Estimated by a model fitted to DFT

fluorite calcium fluoride, lithium-rhenium pair (Li_i–Re_Ca)
functional: estimated hybrid DFT (HSE06)
remark: shallow levels aren't counted
donor level (+/0) above E_v: 7.35 eV

ordered Hf0.5Zr0.5O2 in Pc, no. 7, zinc-scandium pair (Zn_Zr–Sc_Hf), atomically ordered alloy
functional: ML-estimated hybrid DFT (HSE06)
remark: shallow levels aren't counted
acceptor level (0/−) above E_v: 1 eV